RuAsP in #31, vacancy on the P sublattice (V_{P}), growth conditions giving the lowest defect formation energy; ML-r2SCAN with HSE06 band edges (remark: further charges may be stable); formation energy with Fermi level in mid gap 2.67 eV
GeSi2O6 in #5, Sb substitutional on Ge (Sb_{Ge}), growth conditions giving the lowest defect formation energy; ML-r2SCAN with HSE06 band edges (remark: further charges may be stable); formation energy with Fermi level in mid gap 1.67 eV